Properties predicted by machine learning for real and hypothetical materials (not simulated directly)

formula	symmetry	system	theory	remark	result
ZnO(0001)/Y interface	-	-	ML-DFT (r2SCAN)	-	γ_int -7.10 J/m^2
VAgP2Se6 bilayer	-	-	ML-r2SCAN+rVV10	this method failed a lab check	reversible work of separation per unit interface area 0.263 J/m^2
interface of Si1−xGex (x = 0.15625) with Sn on a (001) Si0.5Ge0.5 substrate	-	-	ML-HSE06 + spin-orbit coupling	this method failed a lab check	conduction band step from Si0.84375Ge0.15625 to Sn 0.35 eV
AcCd2Ga2	I4/mmm	(110) face	ML-DFT (r2SCAN)	-	surface formation energy 0.97 J/m^2
Pb3Hf5Si8O32	P-4m2	-	ML-DFT (r2SCAN)	-	B0 193 GPa
ScNbGaC	P-6m2	(10-10) face	ML-DFT (r2SCAN)	-	E_vac − EF 3.58 eV
amorphous Bi33Sb18Se49	-	-	ML-r2SCAN with HSE06's shift	a learned potential made the glass; this method failed a lab check	predicted optical band gap Eg from the Tauc plot 1.07 eV
CsUVO6	P2_1/c	-	ML-DFT (r2SCAN)	-	electronic part of the relative permittivity at the r²SCAN level 3.50
HfZn3SeO4	P2_1/c	F_O defect	ML-r2SCAN with HSE06 band edges	further charges may be stable	E(+1/0) - E_VBM 2.71 eV
MgZr3Ni8	R3m	-	ML-DFT (r2SCAN)	-	bulk resistivity at room temperature 51 μΩ cm
LaLuIr4	F-43m	(100) surface	ML-DFT (r2SCAN)	-	E_vac − EF 3.64 eV
Al2Re	I4/mmm	(001) surface	ML-DFT (r2SCAN)	-	E_vac − EF 3.23 eV
a-TiO2–GeO2–SiO2–TeO2 (44 mol% TiO2, 28 mol% GeO2, 15 mol% SiO2, 13 mol% TeO2)	-	-	ML-r2SCAN+rVV10	a learned potential made the glass	Young's modulus (Y) 70 GPa
a-Ge38As15Se47 (at.%)	-	-	ML-DFT (r2SCAN)	a learned potential made the glass	static relative permittivity εr 15.0
Li2Gd3Zn2Cu3TeO15	P-1	-	ML-DFT (r2SCAN)	-	rigidity modulus 55 GPa
β-Ga2O3(-201)/TiP interface	-	-	ML-DFT (r2SCAN)	-	γ_int -1.20 J/m^2